Calculated results with some random noise added

approximate HSE06 predicts that a Sr–N defect pair (Sr_Hf–N_O) in HfO2 [Pca2_1, #29] has an acceptor ionization energy (0/-) of 2.43 eV. approximate HSE06 gives a Ga–C defect pair (Ga_Al–C_O) in alpha-Al2O3 (remark: C_O–Ga_Al(+6) may not be converged; C_O–Ga_Al(+4) may not be converged) an ε(6+/4+) − Ev of 0.65 eV. approximate HSE06 predicts that a vacancy–C defect pair (V_Ga–C_Ga) in hexagonal GaN has an ε(2+/+) − Ev of 0.14 eV.